Estimates, from a fitted model

Table. ML-estimated static dielectric constant ε_s.
Ag3NbS4: 5.5
SmHfTaO6: 27.3
Ba3FeO9V2: 19.3
Li0.12Co0.94Mn0.06O2: 13.8
Sr0.7Ba1.3NbInLa0.036O6.05: 29.7
InO8S2Sb: 15.4
BiCu4Ga3O10 [Cm]: 13.9
Ba5Fe2Ge4O17Ti: 11.8